| crystal | symmetry | method | width of the photon-energy range with hyperbolic dispersion [eV] |
|---|---|---|---|
| GaSc | Pnma, No. 62 | ML-r²SCAN | 0.000 |
| Pd8Hf2P | Immm, No. 71 | ML-r²SCAN | 0.000 |
| GaRu7Sb2As2 | I4/mmm, No. 139 | ML-r²SCAN | 0.002 |
| YIr4Ga3 | P4/mmm | ML-r²SCAN | 0.000 |